Estimates, from a fitted model

For each compound: ML-estimated θ_D [K]; ML-estimated bulk modulus [gigapascals]; ML-estimated thermal conductivity [W/(m K)]; ML-estimated rigidity modulus [gigapascals]; ML-estimated heat of formation [eV per atom]
AsH4Se2N is 194 12.6 1.51 6.9 -0.14
Au-Co-Pd-Pt compound AuCoPdPt is 250 202 57 59 -0.05
NbPSe5 is 180 19.9 1.77 13.6 -0.45
tin osmium oxide Sn2Os2O7 is 438 224 9.2 91 -1.4
cadmium nickel germanide CdNi2Ge (space group Fm-3m) is 263 136 35.4 38.4 -0.21
FeSb (space group P63/mmc) is 316 81 7.3 57 -0.08
K1.42Rb1.58Sb2Au3 is 133 21.3 0.73 9.9 -0.42
RbMgBi is 187 22.8 2.57 14.0 -0.56
GaLaPd2 is 215 86 17.5 28.9 -0.8
Dy-Ir-Cd compound Dy5.95IrCd7.05 is 208 68 15.2 29.9 -0.46
Ti4Sb2O is 293 120 2.36 50.1 -1.3
Ta-Ag-Cu compound TaAgCu4 is 311 163 25.6 64 0.01
Te0.31CuRh2Se3.69 is 193 94 1.67 24.6 -0.44
Zn2As5Pt3 is 256 127 2.74 45.1 -0.43
Al6V6Y is 535 131 9.6 81 -0.31
LaAlGa5 is 317 72 26.0 38.5 -0.41
Zr3Si0.4Ge1.6 (space group Fddd) is 380 128 14.2 84 -0.9
strontium lanthanum iridium oxide Sr2LaIrO6 is 356 136 1.85 42.7 -2.6
La0.9Ce0.1RuSn3 is 227 86 7.8 38.7 -0.59
Au0.6Rh0.4Te2 is 184 51 3.05 25.0 -0.19
LiPd2P is 249 113 28.0 39.9 -0.66
WAu8 (space group I4/mmm) is 149 169 24.7 28.9 0.18
EuCuB3 is 451 122 19.1 86 -0.41
H6Ge5 is 265 14.9 6.7 13.2 0.15